Surrogate-model predictions

Formula; Method; Work of separation [J/m²]
InSb(111)A with a BaAgP(0001) overlayer; ML-r2SCAN+rVV10; 0.9
SiC(111)A (F4̄3m) with a GaS(0001) overlayer; ML-r2SCAN+rVV10; 0.7